glassy Nb<sub>2</sub>O<sub>5</sub>–Ga<sub>2</sub>O<sub>3</sub>–Ta<sub>2</sub>O<sub>5</sub> (46 mol% Nb<sub>2</sub>O<sub>5</sub>, 44 mol% Ga<sub>2</sub>O<sub>3</sub>, 10 mol% Ta<sub>2</sub>O<sub>5</sub>)
functional: ML-r2SCAN+rVV10
remark: a learned potential made the glass
modulus of elasticity: 77 GPa

CuAs2 (space group P21/c), (001) surface, from the bulk band edges
functional: ML-DFT-HSE06
E<sub>vac</sub> − E<sub>VBM</sub>: 5.02 eV

SiGe(110) covered by LaPt<sub>5</sub>
functional: ML-DFT-r2SCAN
specific interface energy γ<sub>i</sub>: -0.41 J m-2

orthorhombic La<sub>4</sub>Pd<sub>3</sub>Si (space group Pmm2, #25)
functional: ML-DFT-PBEsol
E<sub>f</sub>: -0.76 eV per atom

hexagonal Fe<sub>3</sub>Be<sub>3</sub>Si<sub>2</sub> (space group P-6m2, #187)
functional: ML-DFT-r2SCAN
average linear thermal expansion coefficient at room temperature: 10.3 ppm/°C

a-Ga<sub>0.6</sub>La<sub>0.4</sub>O<sub>1.5</sub>/Si interface
functional: ML-r2SCAN with hybrid band edges
remark: a learned potential made the glass; this method failed a lab check
conduction band offset (barrier for electrons): 0.83 eV

BaAl2Cr6Te8Se5 (space group Pbcm)
functional: ML-DFT-HSE06
high-frequency dielectric constant: 10.3

monoclinic C<sub>5</sub>H<sub>6</sub>OS (space group P2<sub>1</sub>/c, #14), interstitial C (C<sub>i</sub>) diffusion, ion charge: 2, path: the easiest
functional: ML-r2SCAN on a learned potential's paths
barrier height for migration: 0.69 eV

KNbO3/K0.5Ag0.5NbO3 on K0.5Na0.5TaO3(001)
functional: an ML model of a dielectric-dependent hybrid+SOC
remark: this method failed a lab check
conduction band offset (K<sub>0.5</sub>Ag<sub>0.5</sub>NbO<sub>3</sub> relative to KNbO<sub>3</sub>): 0.07 eV

a-SiO<sub>2</sub>/a-HfO<sub>2</sub> interface with B–V oxide interlayer (cation ratio 75:25)
functional: ML-DFT-r2SCAN
remark: a learned potential made the glass; this method failed a lab check; the HfO2 is largely crystalline
ΔV<sub>T</sub>: -0.163 V

SrMgO2 (space group Pnma)
functional: ML-DFT-r2SCAN
effective mass of holes: 2.23 m_e

amorphous Si78Hf22 oxide
functional: ML-r2SCAN+rVV10
remark: a learned potential made the glass
modulus of elasticity: 70 GPa

monolayer Bi2Se3 on RuAl(110)
functional: ML-r2SCAN+rVV10 with HSE06 band edges
remark: this method failed a lab check
Schottky barrier to the conduction band: -0.51 eV

AlAs(110) (F-43m)/ZnS(100) (F-43m) heterojunction
functional: ML-r2SCAN+rVV10 with HSE06 band edges
valence band offset (AlAs relative to ZnS): 1.12 eV

glassy Lu<sub>2</sub>O<sub>3</sub>–HfO<sub>2</sub>–La<sub>2</sub>O<sub>3</sub>–TiO<sub>2</sub> (28.8 mol% Lu<sub>2</sub>O<sub>3</sub>, 36 mol% HfO<sub>2</sub>, 15.1 mol% La<sub>2</sub>O<sub>3</sub>, 20.1 mol% TiO<sub>2</sub>)
functional: ML-r2SCAN+rVV10
remark: a learned potential made the glass
density ρ: 7.94 g cm⁻³

Sc6Te2S (space group C2/m), (001) surface
functional: ML-r2SCAN+rVV10
work function φ: 3.43 eV

rhombohedral silver(I) hexafluorophosphate (space group R-3m, #166), temperature: 300
functional: ML-DFT-r2SCAN
r2SCAN-BTE orientationally averaged lattice thermal conductivity at room temperature in the isotopically pure limit: 0.97 W/m-K

a-Nb<sub>0.6</sub>P<sub>0.4</sub>O<sub>2.5</sub>/1L WS<sub>2</sub> interface
functional: ML-r2SCAN with hybrid band edges
remark: a learned potential made the glass; this method failed a lab check
conduction band offset (barrier for electrons): -0.03 eV

TiTe<sub>2</sub>/1L GeS junction
functional: ML-r2SCAN+rVV10
unrelaxed work of separation W<sub>sep</sub>: 0.30 J m-2

trigonal MgZn<sub>2</sub>Cl<sub>6</sub> (11-20) (space group P-31m, #162)
functional: ML-r2SCAN+rVV10
E<sub>surf</sub>: 0.32 J m-2

glassy Al<sub>0.79</sub>Lu<sub>0.21</sub>O<sub>0.6</sub>N<sub>0.6</sub>
functional: ML-r2SCAN with HSE06's shift
remark: a learned potential made the glass; this method failed a lab check
estimated E<sub>g</sub> (Tauc): 4.10 eV

tetragonal Ag<sub>2</sub>HgGeTe<sub>4</sub> (space group I-4, #82)
functional: ML-DFT-HSE06
estimated energy band gap: 0.57 eV

NiSi<sub>2</sub>(110)/1L Bi<sub>2</sub>Se<sub>3</sub> junction
functional: ML-r2SCAN+rVV10
unrelaxed work of separation W<sub>sep</sub>: 0.42 J m-2

NiSeO3·2H2O (space group P21/c)
functional: ML-r2SCAN+U and HSE06
static relative permittivity: 6.25

glassy Zr<sub>63</sub>Te<sub>28</sub>Ge<sub>9</sub>
functional: ML-r2SCAN+rVV10
remark: a learned potential made the glass
density ρ: 6.49 g cm⁻³

glassy As<sub>53</sub>Se<sub>28</sub>Te<sub>14</sub>Si<sub>5</sub>
functional: ML-r2SCAN+D3
remark: a learned potential made the glass
energy of formation: 0.02 eV per atom

orthorhombic Sc<sub>4</sub>O<sub>3</sub> (space group Cmmm, #65)
functional: ML-DFT-r2SCAN
ω<sub>p</sub>: 3.30 eV

tetragonal CsLiHgS<sub>2</sub> (space group I-4m2, #119)
functional: ML-DFT-r2SCAN
incompressibility: 29.8 GPa

β-Al0.5In0.25Ga1.25O3/β-AlIn0.25Ga0.75O3 on β-In0.25Ga1.75O3(001)
functional: an ML model of a dielectric-dependent hybrid+SOC
remark: this method failed a lab check
conduction band offset (β-AlIn<sub>0.25</sub>Ga<sub>0.75</sub>O<sub>3</sub> relative to β-Al<sub>0.5</sub>In<sub>0.25</sub>Ga<sub>1.25</sub>O<sub>3</sub>): 0.32 eV

monoclinic magnesium methanide (space group C2/m, #12)
functional: ML-DFT-r2SCAN
estimated energy band gap: 0.00 eV

orthorhombic Zn<sub>2</sub>MnO<sub>4</sub> (space group Pbam, #55)
functional: ML-HSEsol
estimated energy band gap: 2.83 eV

tetragonal strontium bismuth niobium oxide, Nb vacancy (V<sub>Nb</sub>)
functional: ML-r2SCAN with HSE06 band edges
remark: further charges may be stable
(0/+) charge transition level above the VBM: 0.65 eV